Machine-learning estimates, not calculations

Pmmn Ag3Sn(100) on P-3m1 MgO2H2(0001)
functional: surrogate r²SCAN+rVV10
remark: this method failed a lab check: work of separation
work of separation: 0.37 J/m2

Ti3InN (110) grown on MgRh2O4 (110)
functional: surrogate r²SCAN+rVV10
remark: this method failed a lab check: work of separation
work of separation: 5.55 J/m2

Pt(111) on CoSi2(111) (fluorite structure)
functional: surrogate r²SCAN+rVV10
remark: this method has passed no lab check, and failed one on pairs that react
work of separation: 4.4 J/m2

1T'-MoTe2 (001) grown on barium chloride (100)
functional: surrogate r²SCAN+rVV10
remark: this method failed a lab check: work of separation
work of separation: 0.21 J/m2